At the ML-r2SCAN+rVV10 level, tetragonal Zn2SeS [I-42d] (temperature: 300) shows an average lattice thermal conductivity κL at 300 K without isotope scattering (Boltzmann transport equation, r2SCAN) of 20.0 W/m·K.
According to ML-r2SCAN+rVV10, KPrS2 [R-3m] (at 300 K) has a phonon thermal conductivity of the isotopically pure crystal of 4.4 W/m·K.
According to ML-r²SCAN, monoclinic CsGaSb2 [C2/c] has an average lattice thermal conductivity κL at 300 K without isotope scattering (Boltzmann transport equation, r2SCAN) of 0.92 W/m·K.
According to ML-r2SCAN+U, tetragonal FeGeWO6 [P4_2nm] (at 300 K) has a phonon thermal conductivity of the isotopically pure crystal of 13.4 W/m·K.